Neural-network predictions:

Calculations on PdAgGa2 (P4/mmm) with ML-r2SCAN+rVV10 yield a shear modulus of 23.6 GPa. With ML-r2SCAN with HSE06 band edges, we obtain for VIr on ZnO(0001) (remark: this method failed a lab check) an n-type SBH of -0.42 eV. Calculations on the (001) surface of AlAgSe2 (P21/c) with ML-r2SCAN+rVV10 yield a surface formation energy of 0.34 J/m2. Calculations on a (210)-oriented MgIBr surface (Pnma) with ML-r2SCAN+rVV10 yield a surface formation energy of 0.25 J/m2. Calculations on CaAu8Ag3 (C222) with ML-r²SCAN yield a free-carrier plasma frequency of 5.63 eV. With ML-HSE, we obtain for S on the Y site in yttrium thiophosphate (I-4) (remark: further charges may be stable) an acceptor ionization energy (0/−) of 1.24 eV. With ML-r2SCAN+rVV10, we obtain for a (10-11)-oriented ScTl2SbSe4 surface (R-3m) a surface formation energy of 0.39 J/m2. With ML-r2SCAN+rVV10, we obtain for BaGe2Se5 (Fd-3m) a formation energy per atom of -0.86 eV atom⁻¹. Calculations on MoCaYSe4 (Pnma) with ML-r²SCAN yield a formation energy per atom of -1.57 eV atom⁻¹. With ML-r²SCAN, we obtain for strontium tantalum oxynitride (Cc) (remark: without LO-TO splitting) a highest Γ-point phonon frequency of 983 cm-1. With ML-r²SCAN, we obtain for the a-SiO2/a-HfO2 heterostructure with a ternary oxide interlayer of 75 cation% Ge and 25 cation% V (remark: a learned potential made the glass; this method failed a lab check; the HfO2 is largely crystalline) a shift in threshold voltage of -0.131 V. Calculations on Ta(110) on TiAl-ended Ti3AlC(001) (antiperovskite structure) with ML-r2SCAN+rVV10 (remark: this method failed a lab check) yield an ideal work of separation (W_sep) of 3.58 J/m2.